Machine-learning estimates, not calculations

According to ML-HSE06, Pd on Si's site next to interstitial O in silicon (remark: shallow levels aren't counted) has a +1/0 thermodynamic level below the CBM of 1 eV. At the ML-estimated HSE06 level, the Li_Hf-Ti_Hf complex in monoclinic HfO2 [P21/c] (remark: shallow levels aren't counted) shows a transition level below conduction band (0/-1) of 4.65 eV. At the ML-HSE06 level, the first-neighbour pair formed by a vacant Si site and Sn at a site normally held by Si in β-Si3N4 [P63/m] (remark: shallow levels aren't counted) shows a depth of the -3/-4 level below the CBM of 2.48 eV. At the ML-HSE06 level, Br on N's site next to Mn on Ga's site in hexagonal GaN (remark: shallow levels aren't counted) shows a distance of the +2/+1 level below the conduction band of 2.44 eV. At the estimated HSE06 level, the 1NN complex of one W atom in place of a host Ca atom with a single As atom replacing Ca in fluorite CaF2 (remark: shallow levels aren't counted) shows a depth of the -2/-3 level below the CBM of 1.53 eV. According to ML-predicted HSE06, Mg replacing a C atom paired with P substituting for C in 4H-SiC (remark: shallow levels aren't counted) has a +2/+1 thermodynamic level below the CBM of 2.49 eV. At the surrogate HSE06 level, gallium in place of one yttrium atom next to selenium in place of one oxygen atom in bixbyite Y2O3 (remark: shallow levels aren't counted) shows a depth of the +2/0 level below the CBM of 4.13 eV. At the estimated HSE06 level, a nearest-neighbor pair of interstitial F and a S_O substitution in bixbyite In2O3 (remark: shallow levels aren't counted) shows a depth of the +3/+1 level below the CBM of 1.56 eV. At the estimated HSE06 level, a Fe atom at an interstitial site beside a Zn atom occupying a Si site in orthorhombic Si2N2O (remark: shallow levels aren't counted) shows a transition level below conduction band (+1/0) of 5.63 eV. At the surrogate HSE06 level, La occupying one Ga site immediately neighbouring the Be-on-Ga substitution in β-Ga2O3 (remark: shallow levels aren't counted) shows a +1/0 thermodynamic level below the CBM of 3.17 eV. At the surrogate HSE06 level, Cl on N's site next to Sn on B's site in cubic BN (remark: shallow levels aren't counted) shows a ε(+1/0) measured down from the conduction band edge of 0.62 eV. At the estimated HSE06 level, a nearest-neighbor pair of a W_Mo substitution and aluminum on the molybdenum site in molybdenite (MoS2) [P63/mmc] (remark: shallow levels aren't counted) shows an energy of the -2/-3 transition below the conduction band bottom of 0.37 eV. According to ML-HSE06, an extra, interstitial potassium atom beside silicon substituting for aluminum in alpha-Al2O3 (remark: shallow levels aren't counted) has a +2/0 transition level relative to the CBM (downward) of 1.92 eV. At the ML-estimated HSE06 level, a complex of a Mg_Si substitution and Te at an O site in α-quartz SiO2 (remark: shallow levels aren't counted) shows a distance of the 0/-1 level below the conduction band of 3.51 eV. At the ML-estimated HSE06 level, La on Ge's site next to Mo on Ge's site in alpha-quartz GeO2 (remark: shallow levels aren't counted) shows a transition level below conduction band (+1/0) of 2.13 eV.